Estimates, from a fitted model

For each compound: ML-estimated highest phonon frequency [wavenumbers]; ML-estimated formation energy [eV/atom]; ML-estimated melting temperature [K]; ML-estimated Debye temperature [kelvin]; ML-estimated volume per atom [Å³]
strontium calcium fluoride SrCa2F6, 364, -4.2, 1600, 444, 14.4
Zr3CdC, 540, -0.59, 2100, 380, 18.7
Al0.85Ga0.15BO3, 1343, -3.0, 1500, 875, 8.5
ordered Ba0.5Ca0.5Se, 190, -2.3, 2000, 247, 31
cesium strontium oxide Cs4SrO3, 325, -1.6, 980, 140, 29
S2Sn2Zn3, 298, -0.44, 860, 240, 22
Tl3Te3As (No. 160), 190, -0.22, 580, 97.2, 32
La1.9Tl0.1MnNiO6Pb0.1, 660, -2.7, 1800, 395, 11.8
Sr2CuTeS6 (I4/m), 392, -1.0, 1000, 255, 23
NiSe0.1S0.9O4, 1255, -1.5, 1200, 525, 10.9
MgGeO2, 681, -2.2, 1300, 445, 13.6
silver zirconium fluoride Ag2ZrF6, 547, -2.7, 840, 215, 13.7
RbAuS5, 467, -0.36, 690, 165, 26
MnCsCO3F, 1434, -2.2, 1100, 317, 15.4
CoNa2H12Se2O14, 2674, -1.1, 590, 363, 10.1
Hf3B2O9, 1221, -3.4, 2200, 526, 10.4
neodymium thulium sulfide NdTmS3, 332, -2.3, 1900, 283, 23
calcium cobalt molybdenum oxide Ca2CoMoO6, 785, -2.5, 1800, 495, 11.5
Nb2CrRh4, 277, -0.38, 1800, 358, 14.7
lithium sulfide LiS2, 523, -0.75, 700, 381, 17.8
Cs2RhC2, 1856, -0.02, 1100, 168, 29
holmium osmium sulfide Ho2Os3S9, 412, -1.1, 1600, 271, 18.4
Na1.92Li0.08PtC2, 1886, -0.07, 1200, 272, 18.3
nickel platinum oxide NiPtO3, 645, -0.9, 1600, 413, 10.3
Ba3SiH6GeC3, 2391, -0.41, 990, 302, 16.1
Ca0.4Sr0.6MgC2O6, 1523, -2.4, 1300, 510, 10.9
V4Te8Au3, 258, -0.34, 1100, 161, 23
NaPOF4, 1108, -2.9, 560, 296, 13.6
Rb2PtO2 (P-3m1), 519, -1.2, 1200, 242, 19.0
Si2Ag2P6PtO22, 1306, -2.2, 1100, 437, 12.7
FeGa2PrAsO4, 642, -2.1, 1600, 367, 13.9
silver antimonide Ag0.9Sb0.1, 148, -0.01, 1000, 193, 17.9